the ordered Cs0.5Li0.5ZnBr3(1-10) surface (#1) was studied in ML-r²SCAN, where its ionization potential (IP) equals 6.83 eV.
Within ML-r²SCAN, the (010) surface of HfCo4IrO8 (P-1) is found to have an ionization potential (IP) of 4.43 eV.
Within ML-r²SCAN, the SrCaBiNbO6(101) surface (#4) is found to have an ionization potential (IP) of 4.81 eV.
Within ML-r²SCAN+U, the (011) surface of Bi4MnFe3O12 (P1) is found to have an ionization potential (IP) of 4.87 eV.
Within ML-r²SCAN, the (01-12) surface of MgPtO3 (R-3) is found to have an ionization potential (IP) of 5.65 eV.
Within ML-GGA-PBEsol, the Fr4NaGa2AgF12(112) surface (#119) is found to have an ionization potential (IP) of 5.14 eV.
Within ML-r²SCAN, the Y2HfSnWO10(130) surface (#44) is found to have an ionization potential (IP) of 6.79 eV.
the BiGeSe4(101) surface (#18) was studied in ML-r²SCAN+rVV10, where its ionization potential (IP) equals 5.40 eV.
the LiFeGeO4(010) surface (#62) was studied in ML-r²SCAN, where its ionization potential (IP) equals 6.21 eV.
Within ML-r²SCAN+rVV10, the ordered Ba0.2Sr0.8S(001) surface (#71) is found to have an ionization potential (IP) of 4.57 eV.
Within ML-r²SCAN, the (31-1) surface of CuSc2O4 (P21/m) is found to have an ionization potential (IP) of 5.45 eV.
the h-YInO3(11-20) surface was studied in ML-r²SCAN, where its ionization potential (IP) equals 5.95 eV.
Within ML-r²SCAN, the (110) surface of BaReN3 (C2/c) is found to have an ionization potential (IP) of 4.70 eV.
The (110) surface of MgS (F-43m) was studied in ML-r²SCAN, where its ionization potential (IP) equals 6.66 eV.
Within ML-r²SCAN, the KBi4ReO10(011) surface (#2) is found to have an ionization potential (IP) of 5.17 eV.
the antifluorite Be2C(111) surface was studied in ML-r²SCAN, where its ionization potential (IP) equals 3.47 eV.